Estimates for ideal, clean interfaces

1. orthorhombic ZrPtGe(001)/tetragonal Ni2B(101) stack: surrogate r2SCAN+rVV10 work of separation 3.75 J/m²
2. monoclinic HfTe3(001)/monoclinic Cu6Sn5(001) stack: surrogate r2SCAN+rVV10 work of separation 0.83 J/m²